* 1L-TiS$_{3}$ in contact with PdTe$_{2}$: ML-r2SCAN+rVV10 with HSE06 band edges (remark: this method failed a lab check) electron barrier 0.34 eV
* 1L-WSe$_{2}$ in contact with Ti (0001): ML-r2SCAN+rVV10 with HSE06 band edges (remark: this method failed a lab check) electron barrier 0.75 eV
* CaTlSi (P2$_{1}$/c, monoclinic), (001) surface: ML-r²SCAN work function 3.48 eV
* TiW2 (P-3m1), (21-30) surface: ML-r²SCAN surface energy 3.13 J/m²
* RhIrFeSn (F-43m, cubic): ML-r²SCAN bulk modulus 211 GPa
* VN (110) (rock salt type) with a CuZn (110) overlayer: ML-r2SCAN+rVV10 (remark: this method failed a lab check) work of separation 2.65 J/m²
* Immm CsS(101) on I-42d SiO2(001), fit 3: ML-r2SCAN+rVV10 with HSE06 band edges valence offset (film less substrate) 5.13 eV
* Na3YO3 (Pm-3m): ML-r2SCANh static dielectric constant 10.5
* Pt$_{3}$Ge (112)/AlN (11-20) Schottky contact: ML-r2SCAN+rVV10 with HSE06 band edges (remark: this method failed a lab check) electron barrier 3.31 eV
* Ta$_{3}$Pd/ZrO$_{2}$ stack: ML-r²SCAN (remark: a learned potential made the glass; this method failed a lab check) effective work function 3.99 eV
* Sc6MgAu2 (Fmmm), (101) surface: ML-GGA-PBEsol work function 3.40 eV
* GaLaO$_{3}$ (P2$_{1}$/c, monoclinic), (001) surface: ML-r²SCAN surface energy 1.00 J/m²
* melt-quenched amorphous La$_{0.37}$Sc$_{0.32}$Ge$_{0.17}$Pb$_{0.14}$O$_{1.515}$: ML-r2SCAN+rVV10 (remark: a learned potential made the glass) density 5.74 g/cm³
* Sc$_{3}$NbGaGe$_{7}$ (Pmmn, orthorhombic), (001) surface: ML-r²SCAN work function 4.58 eV
* Co$_{5}$Al$_{4}$Ge (P4/mmm, tetragonal), (110) surface: an ML model of the study of adsorption in HSE06 (starting from r2SCAN's structures) adsorption energy of H by HSE06 -0.72 eV
* largely disordered MoTl on amorphous SiO2: ML-r²SCAN (remark: a learned potential made the glass; this method failed a lab check) effective work function 3.85 eV
* YTi$_{2}$N (Cmmm, orthorhombic), Ti/Y site exchange, charge: 0: ML-r²SCAN energy to exchange two nearby atoms 1.99 eV
* BeO (10−10) (wurtzite type) with an Au (111) overlayer: ML-r2SCAN+rVV10 with HSE06 band edges electron barrier 5.92 eV
* Br in the Ni matrix (T = 550 K): ML-r²SCAN free energy of segregation to grain boundaries -1.27 eV
* a-SiO$_{2}$/a-HfO$_{2}$ interface with La–Te oxide interlayer (cation ratio 50:50): ML-r²SCAN (remark: a learned potential made the glass; this method failed a lab check; the HfO2 is largely crystalline) threshold shift -0.625 V
* RbSb$_{2}$ (C2/m, monoclinic), O at the Sb position: ML-r2SCAN+rVV10 with HSE06 band edges (remark: further charges may be stable) transition level above valence band (0/-1) 0.13 eV
* Ti(0001) on LiCl(110) (rock salt structure): ML-r2SCAN+rVV10 with HSE06 band edges electron barrier 2.38 eV
* Ac3BiO3 (C2/m), (100) surface: ML-r²SCAN ionization potential 2.22 eV
* interface of β-Ga$_{2}$O$_{3}$ with β-Al$_{1.25}$Ga$_{0.75}$O$_{3}$, pseudomorphic on β-In$_{0.25}$Ga$_{1.75}$O$_{3}$(−201): an ML model of a dielectric-dependent hybrid with spin–orbit coupling (remark: this method failed a lab check) electron barrier from the first layer into the second 1.00 eV
* PbZrO$_{3}$ (001) on top of CsS (101), fit 3: ML-r2SCAN+rVV10 with HSE06 band edges valence offset (film less substrate) -0.62 eV
* SrAgIn (Pnma, orthorhombic): ML-r²SCAN formation energy -0.44 eV per atom
* ordered Sb$_{2}$Se$_{1.5}$S$_{1.5}$ (Pmc2$_{1}$, orthorhombic), Li interstitial, at the allowed chemical potentials that minimize its formation energy: ML-r2SCAN+rVV10 with HSE06 band edges (remark: further charges may be stable) formation energy with Fermi level in mid gap 0.29 eV
* melt-quenched amorphous Sb$_{16}$Te$_{84}$: an ML model of a learned potential density 6.06 g/cm³
* Ag$_{2}$WTe$_{4}$ (I-42m, tetragonal): ML-GGA-PBEsol bulk modulus 20.4 GPa
* melt-quenched amorphous Ga$_{36}$Se$_{60}$Si$_{4}$: ML-r2SCAN+D3 (remark: a learned potential made the glass) formation energy -0.58 eV/atom
* SrFe$_{2}$As$_{2}$(PO$_{4}$)$_{6}$ (R-3, rhombohedral): ML-r2SCAN+U and HSE06 electronic permittivity 2.97
* LaYPd (P4/nmm, tetragonal): ML-r²SCAN estimated band gap 0.00 eV